Estimates, from a fitted model

Columns: ML-estimated average volume per atom [Å³]; ML-estimated formation energy [eV per atom]
Ti3SiO [Cmcm]: 13.2 -1.57
BaAgSeF: 22 -2.23
La4InAsS9: 24 -1.81
In1.96Sn0.04O3.021: 12.8 -1.90
Ca9Pb3N2: 26 -0.84
BaGd2PbO6: 15.3 -2.87
AgY(WO4)2 [P2/c]: 12.8 -2.39
YbCsO: 34 -1.80
NbH5C8Cl3OF: 14.0 -0.43
SnH4Cl2O8: 12.5 -0.62
Ca0.5Mg0.5Se: 23 -1.89
NiH4N2O8: 9.6 -0.68
GdPrO3 [Pnma]: 15.1 -3.76
LiSr2Ga(CN2)4: 13.6 -0.58
K4ReN6O12: 15.6 -0.89
MnCo6O8: 9.9 -1.43